Estimated by a model fitted to DFT

crystal; symmetry; case; method; remark; result
beta-silicon nitride; -; Ti(Si)–Nb(Si) pair; ML-estimated DFT-HSE06; -; E_b for neutral defects (energy released on pairing) 0.61 eV
4H-silicon carbide; -; Bi(Si)–As(Si) pair; surrogate DFT-HSE06; -; E_b for As(Si) (q = +1) + Bi(Si) (q = +1) → (As(Si)-Bi(Si)) (q = +2) (energy released on pairing) -0.44 eV
cubic BAs; F-43m; As on B's site next to Cd on B's site; ML-DFT-HSE06; -; E_b for As(B) (q = +2) + Cd(B) (q = -1) → (As(B)-Cd(B)) (q = +1) (energy released on pairing) 0.85 eV
monoclinic zirconia; -; Ta(Zr)–B(Zr) pair; estimated DFT-HSE06; -; E_b for B(Zr) (q = +2) + Ta(Zr) (q = +1) → (B(Zr)-Ta(Zr)) (q = +3) (energy released on pairing) -0.06 eV
MgO; Fm-3m; Te migration by the vacancy mechanism, rock-salt, on O's site, paired with a vacancy of O, charge 0; ML-estimated DFT-r2SCAN; -; migration barrier 5.01 eV
HfO2; Pca21; C on Hf's site next to Lu on Hf's site; ML-predicted DFT-HSE06; shallow levels aren't counted; (5−/6−) charge transition level above the VBM 5.91 eV
β-gallium oxide; -; Na(Ga)–Ge(Ga) pair; ML-DFT-HSE06; -; E_b for Ge(Ga) (q = +1) + Na(Ga) (q = -1) → (Ge(Ga)-Na(Ga)) (q = 0) (energy released on pairing) 0.64 eV
zincblende gallium arsenide; -; Fe(i)–Y(Ga) pair; surrogate DFT-HSE06; shallow levels aren't counted; (+/0) charge transition level above the VBM 0.76 eV
C; Fd-3m; Sn on C's site next to interstitial Li; ML-estimated DFT-HSE06; -; E_b for neutral defects (energy released on pairing) 1.37 eV
wurtzite GaN; P63mc; Cl on N's site next to F on N's site; ML-predicted DFT-HSE06; shallow levels aren't counted; (4+/2+) charge transition level above the VBM 1.56 eV
zinc-blende AlAs; F-43m; Ni on Al's site next to a vacancy of Al; ML-estimated DFT-HSE06; -; E_b for Ni(Al) (q = -1) + V(Al) (q = -3) → (Ni(Al)-V(Al)) (q = -4) (energy released on pairing) -0.81 eV
tetragonal tin monoxide; P4/nmm; interstitial iron diffusion, 3+ charge state; ML-predicted DFT-r2SCAN; -; migration barrier 0.76 eV
ordered Hf0.5Zr0.5O2; Pc; Ta(Hf)–Re(Zr) pair, long-range-ordered alloy; ML-DFT-HSE06; -; E_b for Re(Zr) (q = +3) + Ta(Hf) (q = +1) → (Re(Zr)-Ta(Hf)) (q = +4) (energy released on pairing) -0.14 eV
zincblende cadmium telluride; F-43m; I(Te)–As(Te) pair; surrogate DFT-HSE06; -; E_b for As(Te) (q = -1) + I(Te) (q = +1) → (As(Te)-I(Te)) (q = 0) (energy released on pairing) 0.37 eV
rutile TiO2; P42/mnm; Mn on Ti's site next to Si on Ti's site; ML-estimated DFT-HSE06; shallow levels aren't counted; (+/0) charge transition level above the VBM 0.85 eV
BeO; P63mc; Nb migration by the interstitial mechanism, wurtzite, charge 0; estimated DFT-r2SCAN; -; migration barrier 1.37 eV
CaF2; Fm-3m; Cl on F's site next to P on Ca's site; ML-predicted DFT-HSE06; -; E_b for Cl(F) (q = 0) + P(Ca) (q = -1) → (Cl(F)-P(Ca)) (q = -1) (energy released on pairing) 1.39 eV
zincblende boron nitride; F-43m; vacancy-assisted diffusion of substitutional selenium on nitrogen sites, 2- charge state; ML-predicted DFT-r2SCAN; -; migration barrier 7.46 eV
YOF; R-3m; Lu migration by the interstitial mechanism, rhombohedral, charge +3; ML-predicted DFT-HSE06; -; migration barrier 2.32 eV
wurtzite AlN; P63mc; Ge on Al's site next to La on Al's site; ML-estimated DFT-HSE06; -; E_b for Ge(Al) (q = +1) + La(Al) (q = +1) → (Ge(Al)-La(Al)) (q = +2) (energy released on pairing) -0.23 eV
rutile tin dioxide; P42/mnm; H(i)–Be(i) pair; estimated DFT-HSE06; -; E_b for neutral defects (energy released on pairing) -0.26 eV
ZnSe; F-43m; Mn migration by the interstitial mechanism, zinc-blende, charge +3; ML-predicted DFT-r2SCAN; -; migration barrier 0.86 eV
bulk 2H-molybdenum disulfide; P63/mmc; interstitial nickel diffusion, 1+ charge state; ML-estimated DFT-HSE06; -; migration barrier 0.71 eV
tetragonal SrTiO3; I4/mcm; Ba on Sr's site next to a vacancy of Ti; ML-estimated DFT-HSE06; -; E_b for neutral defects (energy released on pairing) -0.02 eV
corundum (alumina); -; I(O)–Be(Al) pair; estimated DFT-HSE06; -; E_b for Fermi energy at the valence band edge (energy released on pairing) 2.02 eV
ZnS; F-43m; Co migration by the interstitial mechanism, zinc-blende, charge 0; ML-estimated DFT-r2SCAN; -; migration barrier 0.41 eV
cubic indium oxide; -; Ti(In)–Si(In) pair; surrogate DFT-HSE06; -; E_b for Si(In) (q = +1) + Ti(In) (q = +1) → (Si(In)-Ti(In)) (q = +2) (energy released on pairing) -0.03 eV
tungstenite (tungsten disulfide); P63/mmc; Si(S)–Be(W) pair; ML-estimated DFT-HSE06; -; E_b for Fermi energy at the conduction band edge (energy released on pairing) -0.84 eV
alpha-quartz silica; P3221; Sc(Si)–C(O) pair; estimated DFT-HSE06; -; E_b for C(O) (q = +2) + Sc(Si) (q = -1) → (C(O)-Sc(Si)) (q = +1) (energy released on pairing) 3.95 eV
hafnium silicate; I41/amd; In(Hf)–Cu(Si) pair; surrogate DFT-HSE06; shallow levels aren't counted; donor ionization energy (+/0) 7.02 eV
GeO2; P3121; C migration by the vacancy mechanism, α-quartz, on O's site, paired with a vacancy of O, charge -2; ML-DFT-r2SCAN; -; migration barrier 3.56 eV
bixbyite scandium oxide; Ia-3; vacancy-assisted diffusion of substitutional lithium on scandium sites, 5- charge state; ML-DFT-r2SCAN; -; migration barrier 1.92 eV